Machine-learning estimates, not calculations

diamond cubic Si [Fd-3m], Te on Si's site next to interstitial Co by ML-estimated hybrid DFT (HSE06) → binding energy of the complex for neutral defects (> 0 is attractive) 0.45 eV
monoclinic HfO2 [P21/c], I on O's site next to Nb on Hf's site by surrogate hybrid DFT (HSE06) → binding energy of the complex for I_O⁷⁺ + Nb_Hf⁺ → (I_O–Nb_Hf)⁸⁺ (> 0 is attractive) -1.14 eV